{"compound": "AgCdAlS3", "space_group": "Cm", "system": "at a temperature of 300 K", "method": "ML-r²SCAN+rVV10", "percentage contribution of tunneling to thermal conductivity": 7.2}
{"compound": "LaAgOSe", "space_group": "P4bm", "method": "ML-r²SCAN", "elastic tensor component C33 [GPa]": 89}
{"compound": "MgPd2Al2", "space_group": "C2/m", "method": "ML-r²SCAN", "ε″ (interband, 0.5 eV)": 38.8}
{"compound": "Ho3TaO7", "space_group": "C2221", "system": "at a temperature of 300 K", "method": "ML-r²SCAN", "median phonon lifetime (heat-carrying modes) [ps]": 8.0}